# A fitted model's guesses for real and hypothetical materials (not simulated directly)

[ML-r²SCAN+rVV10] Li8H8C14SN2O (P21, No. 4): shear elastic modulus = 19.7 GPa
[ML-r2SCAN meta-GGA] Hf2Nb2Pt3 (R-3m, No. 166), (10-17) surface: E_vac − E_F = 4.10 eV